Compound & Symmetry & System & Functional & Result \\
\hline
tetragonal In$_{6}$MnPd(112) & P4/mmm, tetragonal & - & ML-r²SCAN & WF 4.17 eV \\
tetragonal Cu$_{2}$ScGe$_{2}$ & I4/mmm, tetragonal & - & ML-r²SCAN & electron-phonon resistivity at 300 K 14.3 micro-ohm cm \\
orthorhombic In$_{4}$IrBa & Pmma, orthorhombic & In–Ir exchange defect, charge: 0 & ML-r²SCAN & formation energy of a close antisite pair 2.11 eV \\
monoclinic MnCrSb$_{2}$O$_{8}$ & P2$_{1}$/m, monoclinic & at 300 K & ML-r2SCAN+U & isotopically pure lattice thermal conductivity 18.5 W/(m K) \\